Machine-learning estimates, not calculations

{"compound": "Cmcm ScGe2(001) on P63/mmc Os(0001)", "method": "ML-estimated r2SCAN+rVV10", "ideal work of separation [J m-2]": 3.7}
{"compound": "Sc2Te3 (001) covered by Os (0001)", "method": "ML-estimated r2SCAN+rVV10", "remark": "this method failed a lab check: work of separation", "ideal work of separation [J m-2]": 1.7}
{"compound": "Pbam Bi2Al4O9(010) on F-43m CdTe(110)", "method": "ML-estimated r2SCAN+rVV10", "ideal work of separation [J m-2]": 0.2}
{"compound": "Im-3m Ta(110) on I4/mmm Bi2O2Te(103)", "method": "ML-estimated r2SCAN+rVV10", "remark": "this method failed a lab check: work of separation", "ideal work of separation [J m-2]": 3.1}
{"compound": "C2/m Ga4GeO8(20-1) on F-43m AlSb(111)A", "method": "ML-estimated r2SCAN+rVV10", "ideal work of separation [J m-2]": 1.3}
{"compound": "Pm-3m Ti3AlN(110) on Fm-3m HfC(100)", "method": "ML-estimated r2SCAN+rVV10", "ideal work of separation [J m-2]": 3.5}
{"compound": "LaSF (001) covered by tetragonal YSi2 (001)", "method": "ML-estimated r2SCAN+rVV10", "remark": "this method failed a lab check: work of separation", "ideal work of separation [J m-2]": 1}
{"compound": "TmAu (110) covered by ScPt3 (111)", "method": "ML-estimated r2SCAN+rVV10", "ideal work of separation [J m-2]": 3.5}
{"compound": "SrNbO3 (100) covered by NiB (110)", "method": "ML-estimated r2SCAN+rVV10", "ideal work of separation [J m-2]": 3}
{"compound": "K2Te (110) covered by Fe3Al2Si4 (010)", "method": "ML-estimated r2SCAN+rVV10", "remark": "this method failed a lab check: work of separation", "ideal work of separation [J m-2]": 0.6}
{"compound": "SrMg2Sb2 (10-11) covered by Ba2ZnAs2 (010)", "method": "ML-estimated r2SCAN+rVV10", "ideal work of separation [J m-2]": 0.7}
{"compound": "KMgF3 (100) covered by CoB (210)", "method": "ML-estimated r2SCAN+rVV10", "remark": "this method failed a lab check: work of separation", "ideal work of separation [J m-2]": 0.7}
{"compound": "Ta2N (10-10) covered by Ni3Sn4 (100)", "method": "ML-estimated r2SCAN+rVV10", "ideal work of separation [J m-2]": 3.5}
{"compound": "Zn (0001) coating on KCl (001)", "method": "ML-estimated r2SCAN+rVV10", "remark": "this method failed a lab check: a work of adhesion's change between two substrates", "ideal work of separation [J m-2]": 0.3}
{"compound": "Cmcm Hf3AlN(001) on Cmcm ZrSi2(010)", "method": "ML-estimated r2SCAN+rVV10", "ideal work of separation [J m-2]": 3.6}
{"compound": "TiAl (101) coating on La2SiO5 (100)", "method": "ML-estimated r2SCAN+rVV10", "remark": "this method failed a lab check: a work of adhesion's change between two substrates", "ideal work of separation [J m-2]": 1.4}
{"compound": "AlAs (110) covered by CaCN2 (11-20)", "method": "ML-estimated r2SCAN+rVV10", "ideal work of separation [J m-2]": 1.2}
{"compound": "Mg (10-11) covered by Yb (111)", "method": "ML-estimated r2SCAN+rVV10", "ideal work of separation [J m-2]": 1.5}
{"compound": "ZrSe3 (001) covered by MnGa (001)", "method": "ML-estimated r2SCAN+rVV10", "remark": "this method failed a lab check: work of separation", "ideal work of separation [J m-2]": 1.8}
{"compound": "Pnma PtGe(001) on Pm-3m RuAl(110)", "method": "ML-estimated r2SCAN+rVV10", "ideal work of separation [J m-2]": 3.1}
{"compound": "Fm-3m VN(100) on P-3m1 MgAl2C2(0001)", "method": "ML-estimated r2SCAN+rVV10", "remark": "this method failed a lab check: work of separation", "ideal work of separation [J m-2]": 1.5}
{"compound": "KO (110) covered by Er (0001)", "method": "ML-estimated r2SCAN+rVV10", "remark": "this method failed a lab check: work of separation", "ideal work of separation [J m-2]": 2.3}
{"compound": "Hf5Si3 (0001) covered by RhTe (10-11)", "method": "ML-estimated r2SCAN+rVV10", "ideal work of separation [J m-2]": 3.8}
{"compound": "LuPd (100) covered by Ni3Se2 (10-11)", "method": "ML-estimated r2SCAN+rVV10", "ideal work of separation [J m-2]": 2.9}